At the ML-r2SCAN level, Ba2As2O7 (barium pyroarsenate) (P-421m) shows a r2SCAN gap without the coupling of 4.33 eV.

According to ML-r2SCAN, Ra9Zn5Ag5As6 (Amm2) has a Young's modulus of 46.0 GPa.